Neural-network predictions for real and hypothetical materials (not calculations):

## defect chalcopyrite ZnIn2Te4 (100)/tetragonal SrHCl (001) interface
ML-r²SCAN+rVV10 with HSE06 band edges results
conduction offset (film less substrate): -2.83 eV

## hexagonal ScAl3C3 (10-12)/tetragonal Bi2O2Se (112) interface, coincidence cell 4
ML-r²SCAN+rVV10 with HSE06 band edges results
conduction offset (film less substrate): 1.00 eV

## cubic NaBr (100)/orthorhombic LaAsTe (101) interface
ML-r²SCAN+rVV10 with HSE06 band edges results
conduction offset (film less substrate): 1.70 eV

## P-43m Cu3NbS4(110) on P42/mnm SiO2(110)
ML-r²SCAN+rVV10 with HSE06 band edges results
conduction offset (film less substrate): -1.38 eV

## zinc-blende AlSb (100)/rhombohedral Bi2Te2Se (0001) interface
ML-r²SCAN+rVV10 with HSE06 band edges results
conduction offset (film less substrate): 2.05 eV

## Fm-3m PbS(100) on Imma Zn2SnO4(001) [spinel (100)]
ML-r²SCAN+rVV10 with HSE06 band edges results
conduction offset (film less substrate): -0.10 eV

## cubic NaCl (110)/TiO2 (110) [P42/mnm] interface
ML-r²SCAN+rVV10 with HSE06 band edges results
conduction offset (film less substrate): 2.92 eV

## hexagonal MoTe2 (0001)/tetragonal PrOBr (001) interface, coincidence cell 2
ML-r²SCAN+rVV10 with HSE06 band edges results
remark: 4f levels left out
conduction offset (film less substrate): -1.49 eV

## α-Mg3Sb2 (10-11)/tetragonal CuGaS2 (101) interface
ML-r²SCAN+rVV10 with HSE06 band edges results
conduction offset (film less substrate): -0.60 eV

## hexagonal InGaO3 (10-10)/chalcopyrite CuAlTe2 (110) interface
ML-r²SCAN+rVV10 with HSE06 band edges results
conduction offset (film less substrate): -1.61 eV

## hexagonal SrIn2P2 (0001)/hexagonal WS2 (0001) interface
ML-r²SCAN+rVV10 with HSE06 band edges results
conduction offset (film less substrate): 0.29 eV

## cubic PbSe (100)/cubic MgSe2 (100) interface
ML-r²SCAN+rVV10 with HSE06 band edges results
conduction offset (film less substrate): -1.13 eV

## tetragonal Ba4Sb2O (101)/InSe (0001) [P-6m2] interface
ML-r²SCAN+rVV10 with HSE06 band edges results
conduction offset (film less substrate): 1.07 eV

## Fm-3m CaF2(110) on Fm-3m CsH(111)
ML-r²SCAN+rVV10 with HSE06 band edges results
conduction offset (film less substrate): 1.88 eV

## rock-salt NaI (100)/orthorhombic ScAlO3 (110) interface
ML-r²SCAN+rVV10 with HSE06 band edges results
conduction offset (film less substrate): -0.59 eV

## rhombohedral Cs2O (0001)/perovskite SrBiO3 (010) interface
ML-r²SCAN+rVV10 with HSE06 band edges results
conduction offset (film less substrate): 1.62 eV

## chalcopyrite CuInTe2 (001)/tetragonal MgSiAs2 (101) interface
ML-r²SCAN+rVV10 with HSE06 band edges results
conduction offset (film less substrate): -0.38 eV

## monoclinic ZnV2O6 (001)/monoclinic BiVO4 (110) interface
ML-r²SCAN+rVV10 with HSE06 band edges results
conduction offset (film less substrate): -0.01 eV

## cubic LiBr (100)/cubic CoCr2O4 (100) interface
ML-r²SCAN+rVV10 with HSE06 band edges results
conduction offset (film less substrate): 1.91 eV

## Pnma GdAlO3(100) on Pn-3m SiC2N4(110)
ML-r²SCAN+rVV10 with HSE06 band edges results
remark: 4f levels left out
conduction offset (film less substrate): 0.73 eV

## PbFCl-type BaHBr (001)/rhombohedral TlErS2 (0001) interface
ML-r²SCAN+rVV10 with HSE06 band edges results
remark: 4f levels left out
conduction offset (film less substrate): 0.19 eV

## Fm-3m LiF(100) on Fm-3m CdF2(110)
ML-r²SCAN+rVV10 with HSE06 band edges results
conduction offset (film less substrate): 5.91 eV

## orthorhombic BaAu2P4 (001)/monoclinic LaTaO4 (001) interface, coincidence cell 2
ML-r²SCAN+rVV10 with HSE06 band edges results
conduction offset (film less substrate): -0.98 eV

## Pca21 Bi2MoO6(110) on I-42d CuAlTe2(110)
ML-r²SCAN+rVV10 with HSE06 band edges results
conduction offset (film less substrate): -1.74 eV